Estimates for ideal, clean interfaces

compound & theory & remark & work of separation [J m-2] \\
\hline
Pm-3m ScPd3(111) on P63/mmc Os(10-11) & ML-predicted r2SCAN+rVV10 & - & 4.69 \\
Pm$\bar{3}$m HfRu(111)/I$\bar{4}$2m Cu$_{2}$HgGeS$_{4}$(001) & ML-predicted r2SCAN+rVV10 & this method failed a lab check: work of separation & 2.76 \\
P$\bar{3}$m1 HfTe$_{2}$(0001)/P2$_{1}$3 PdGa(100) & ML-predicted r2SCAN+rVV10 & - & 0.76 \\
Ag(111)/Nb-ended aluminium diboride-type NbB$_{2}$(0001) interface & ML-predicted r2SCAN+rVV10 & this method has passed no lab check, and failed one on pairs that react & 3.29 \\
Fm$\bar{3}$m ErSb(100)/R$\bar{3}$m PtCoO$_{2}$(11$\bar{2}$0) & ML-predicted r2SCAN+rVV10 & - & 2.39 \\
Fm$\bar{3}$m Cu(111)/R$\bar{3}$m GeSb$_{2}$Te$_{4}$(0001) & ML-predicted r2SCAN+rVV10 & this method failed a lab check: work of separation & 1.1 \\
Pm$\bar{3}$m NdZn(111)/Fm$\bar{3}$m KCl(100) & ML-predicted r2SCAN+rVV10 & this method failed a lab check: work of separation & 0.48 \\
Fd$\bar{3}$m YNi$_{2}$(111)/P4$_{2}$/mnm CrO$_{2}$(110) & ML-predicted r2SCAN+rVV10 & - & 3.43 \\
P6$_{3}$/mmc Ta$_{3}$AlC$_{2}$(0001)/P4/mbm Nb$_{3}$Si$_{2}$(110) & ML-predicted r2SCAN+rVV10 & - & 4.69 \\
Rh(111) on MoSi2(110) (molybdenum disilicide structure) & ML-predicted r2SCAN+rVV10 & this method has passed no lab check, and failed one on pairs that react & 4.76 \\
Pnma CoB(210)/Pm$\bar{3}$m LaZn(110) & ML-predicted r2SCAN+rVV10 & - & 3.25 \\
F$\bar{4}$3m VFeSb(100)/P$\bar{1}$ Nb$_{2}$Se$_{9}$(001) & ML-predicted r2SCAN+rVV10 & - & 2.03 \\
P$\bar{6}$m2 MoC(10$\bar{1}$0)/P4$_{2}$/mnm MoO$_{2}$(100) & ML-predicted r2SCAN+rVV10 & - & 1.61 \\
Pnma CuSbS2(100) on Fm-3m SrO(100) & ML-predicted r2SCAN+rVV10 & - & 0.6 \\
I4̄2m Cu₂ZnGeS₄(110) covered by P4/mmm Ba₂Nb₅O₉(001) & ML-predicted r2SCAN+rVV10 & this method failed a lab check: work of separation & 0.97 \\
Cmce P(010)/F$\bar{4}$3m ZnS(110) & ML-predicted r2SCAN+rVV10 & - & 0.24 \\
P6$_{3}$/mcm Zr$_{5}$Si$_{3}$(10$\bar{1}$0)/P4/mbm Nb$_{3}$Si$_{2}$(110) & ML-predicted r2SCAN+rVV10 & - & 4.04 \\
Pm-3m PrB6(111) on R-3m NiCl2(0001) & ML-predicted r2SCAN+rVV10 & this method failed a lab check: work of separation & 0.37 \\
Pm$\bar{3}$m NdHg(100)/I$\bar{4}$2m Cu$_{2}$CdGeSe$_{4}$(001) & ML-predicted r2SCAN+rVV10 & this method failed a lab check: work of separation & 2.48 \\
P$\bar{4}$2$_{1}$m BaTe$_{3}$(001)/R$\bar{3}$m NaInS$_{2}$(10$\bar{1}$4) & ML-predicted r2SCAN+rVV10 & - & 0.25 \\
P$\bar{4}$m2 CdZnTe$_{2}$(100) [zincblende (110)]/P6$_{2}$22 CrSi$_{2}$(10$\bar{1}$0) & ML-predicted r2SCAN+rVV10 & - & 1.53 \\
P4/mmm TaRu(101) on Pbcn V2C(010) & ML-predicted r2SCAN+rVV10 & - & 4.68 \\
Pm$\bar{3}$m TaIr$_{3}$(100)/Pm$\bar{3}$m KZnF$_{3}$(110) & ML-predicted r2SCAN+rVV10 & this method failed a lab check: work of separation & 1.86 \\
P63/mmc Be(0001) on R-3m CuCrO2(11-20) & ML-predicted r2SCAN+rVV10 & this method failed a lab check: work of separation & 1.76 \\
P2$_{1}$2$_{1}$2 Pd$_{7}$Se$_{4}$(010)/Pm$\bar{3}$m Cu$_{3}$Au(100) & ML-predicted r2SCAN+rVV10 & - & 2.69 \\
Im$\bar{3}$m W(100)/Pnma MgB$_{4}$(101) & ML-predicted r2SCAN+rVV10 & this method failed a lab check: work of separation & 3.84 \\
Nb(110)/Zr-ended orthorhombic perovskite-type SrZrO$_{3}$(010) interface & ML-predicted r2SCAN+rVV10 & this method failed a lab check: a work of adhesion's change between two substrates & 1.83 \\
Fm$\bar{3}$m Li$_{2}$Se(111)/Fm$\bar{3}$m Rb$_{2}$O(111) & ML-predicted r2SCAN+rVV10 & - & 0.59 \\
P6$_{3}$/mmc Ru(10$\bar{1}$0)/P4$_{2}$/mnm RuIn$_{3}$(001) & ML-predicted r2SCAN+rVV10 & this method failed a lab check: work of separation & 3.17 \\
P$\bar{3}$m1 TiTe$_{2}$(0001)/I4/mcm Ta$_{2}$Ni(211) & ML-predicted r2SCAN+rVV10 & - & 1.91 \\
La(001)/fluorite-type BaF$_{2}$(111) interface & ML-predicted r2SCAN+rVV10 & this method failed a lab check: a work of adhesion's change between two substrates & 0.76 \\
I4/mmm Pt$_{2}$Si(100)/P6/mmm YB$_{2}$(11$\bar{2}$0) & ML-predicted r2SCAN+rVV10 & - & 3.87 \\